Output of a DFT surrogate (not simulated directly):

We ran ML-r2SCAN+rVV10 with HSE06 band edges on the Zn_Ga defect in CuGaTeSe [Cc] (at the defect's most favorable μ limit) (remark: further charges may be stable) and found that its energy of defect formation with the Fermi level at the gap centre is -0.05 eV.
When the N_O defect in Mg3Te3SO10 [Cc] (at the defect's most favorable μ limit) is calculated with ML-r2SCAN with HSE06 band edges (remark: further charges may be stable), the energy of defect formation with the Fermi level at the gap centre is 3.20 eV.
When interstitial O in RaMoO4 [I41/a] (in the growth that favours it most) is calculated with ML-r2SCAN with HSE06 band edges (remark: further charges may be stable), the energy of defect formation with the Fermi level at the gap centre is 2.20 eV.
When the Se_Te defect in Ag2ZnSnTe4 [I-4] (at the defect's most favorable μ limit) is calculated with ML-r2SCAN+rVV10 with HSE06 band edges (remark: further charges may be stable), the energy of defect formation with the Fermi level at the gap centre is 0.15 eV.
We ran ML-r2SCAN+rVV10 with HSE06 band edges on the Ni_Be defect in CdBeTe2 [I-42d] (at the defect's most favorable μ limit) (remark: further charges may be stable) and found that its energy of defect formation with the Fermi level at the gap centre is 0.61 eV.
When N on O's site in Fe5SiO8 [P21/c] is calculated with an ML model of the study of a defect (r2SCAN+rVV10, against HSE06's band edges) (remark: further charges may be stable), the energy of formation of the defect with the Fermi energy at the gap centre, in the growth limit that favours it is 1.47 eV.
We ran an ML model of the study of a defect (r2SCAN, against HSE06's band edges) on the Au_Ga defect in Ca5Ga6O14 [Cmc2_1] (remark: further charges may be stable) and found that its energy of formation of the defect with the Fermi energy at the gap centre, in the growth limit that favours it is 2.74 eV.
We ran an ML model of the study of a defect (r2SCAN, against HSE06's band edges) on the Zn_i defect in MgCdSi2As4 [I-4] (remark: further charges may be stable) and found that its energy of formation of the defect with the Fermi energy at the gap centre, in the growth limit that favours it is 2.34 eV.